Estimated by a model fitted to DFT

According to ML-HSE06, Se substituting for O next to an extra, interstitial Li atom in monoclinic HfO2 (remark: shallow levels aren't counted) has a transition level above valence band (+3/+1) of 1.67 eV. According to surrogate HSE06, O on Si's site next to Sc on Si's site in 4H-SiC (remark: shallow levels aren't counted) has a 0/-1 thermodynamic level (from VBM) of 1.66 eV. According to ML-predicted HSE06, Zn occupying one Zr site directly beside one Cl atom in place of a host O atom in monoclinic ZrO2 (remark: shallow levels aren't counted) has a +4/+3 ionization level above the VBM of 0.34 eV. At the estimated HSE06 level, Cd substituting for Hf next to a Ge atom occupying a Zr site in Hf0.5Zr0.5O2 in hafnia's polar orthorhombic form, with Hf and Zr in alternate (001) planes (remark: shallow levels aren't counted) shows a transition level above valence band (-2/-4) of 4.47 eV. According to ML-HSE06, Al on Ga's site next to interstitial vanadium (V, which isn't a vacancy) in wurtzite GaN (space group P63mc) (remark: shallow levels aren't counted) has a transition level above valence band (+1/0) of 2.91 eV. According to surrogate HSE06, B replacing a C atom next to a Mn_i interstitial in diamond (remark: shallow levels aren't counted) has a thermodynamic 0/-1 level above the valence band of 5.12 eV. At the ML-estimated HSE06 level, C at an O site paired with a Cl_i interstitial in sapphire (Al2O3) (remark: shallow levels aren't counted) shows a thermodynamic -1/-3 level above the valence band of 5.82 eV. According to estimated HSE06, C on O's site next to Cu on Ga's site in β-Ga2O3 (remark: shallow levels aren't counted) has a transition level above valence band (+4/+3) of 1.83 eV. At the ML-HSE06 level, the Al_Si-Fe_i complex in β-Si3N4 (remark: shallow levels aren't counted) shows a thermodynamic charge transition level (+1/0) from the valence band of 1.22 eV. At the ML-estimated HSE06 level, Mo occupying one In site and substitutional Cd on the In site on neighbouring sites in zinc-blende InP (remark: shallow levels aren't counted) shows a (+1/0) level measured from the valence band maximum of 0.78 eV. At the estimated HSE06 level, a nearest-neighbor pair of an extra, interstitial Cr atom and substitutional Cl on the O sublattice in anatase TiO2 (space group I41/amd) (remark: shallow levels aren't counted) shows a transition level for +2/+1 relative to the VBM of 3.34 eV. According to ML-estimated HSE06, one Cu atom in an interstitial position next to the Mg_Y substitutional defect in bixbyite Y2O3 (remark: shallow levels aren't counted) has a thermodynamic 0/-2 level above the valence band of 5.16 eV. At the ML-HSE06 level, O replacing a Si atom paired with the O vacancy in α-quartz SiO2 (remark: shallow levels aren't counted) shows a -1/-2 level, VBM-referenced of 6.33 eV.